Learned estimates of DFT results for real and hypothetical materials (not simulated directly).

Within ML-DFT (r2SCAN), the (131) surface of SrMg2O3 (C2/m) is found to have an IP of 4.10 eV.
The (1 1 0) face of AcCsF$_{6}$Mg (Pmm2) was studied in ML-DFT (r2SCAN), where its IP equals 7.57 eV.
The (11$\bar{2}$0) face of CdTe$_{5}$Zn$_{4}$ (P3m1) was studied in ML-r²SCAN+rVV10, where its IP equals 5.45 eV.
Within ML-DFT (r2SCAN), the (10$\bar{1}$0) face of Ca$_{2}$CdF$_{2}$Si (P6$_{3}$/mmc) is found to have an IP of 3.17 eV.
The (1 0 1) face of aluminum oxyfluoride (Pmmn) was studied in ML-DFT (r2SCAN), where its IP equals 8.83 eV.
Within ML-r²SCAN+rVV10, the (0 1 0) face of AlInSr$_{2}$Te$_{5}$ (Cmc2$_{1}$) is found to have an IP of 5.18 eV.
The (1 0 4) face of Ba$_{3}$Bi$_{2}$O$_{6}$ (I4/mmm) was studied in ML-DFT (r2SCAN), where its IP equals 3.26 eV.
The (0 0 1) face of GaSbTe$_{4}$Zn$_{2}$ (I$\bar{4}$2m) was studied in ML-r²SCAN+rVV10, where its IP equals 4.97 eV.
The (11$\bar{2}$0) face of C$_{3}$CsN$_{3}$Ru (R3m) was studied in ML-r²SCAN+rVV10, where its IP equals 5.15 eV.
The (10$\bar{1}$0) face of BGeSe$_{4}$Tl (P6$_{3}$) was studied in ML-DFT (r2SCAN), where its IP equals 5.47 eV.
The (1 1 2) face of Gd$_{2}$NiO$_{6}$Si (P2$_{1}$/c) was studied in ML-DFT (r2SCAN), where its IP equals 5.89 eV.
The (0 1 0) face of Cl$_{5}$Cs$_{3}$Pd (P2$_{1}$2$_{1}$2$_{1}$) was studied in ML-r²SCAN+rVV10, where its IP equals 5.17 eV.
Within ML-DFT (r2SCAN), the trigonal MoCdCa3O6(10-10) surface (P3, trigonal) is found to have an IP of 3.17 eV.
The (1 0 2) face of Cd$_{4}$GeMg$_{4}$Se$_{16}$Zn$_{7}$ (I$\bar{4}$) was studied in ML-r²SCAN+rVV10, where its IP equals 5.23 eV.
Within ML-r²SCAN+rVV10, the (20-21) surface of Al9Zn7SiAg7Te22 (P-6c2) is found to have an IP of 5.05 eV.
The (0 0 1) face of BaRbSe$_{4}$V (Pnma) was studied in ML-r²SCAN+rVV10, where its IP equals 4.51 eV.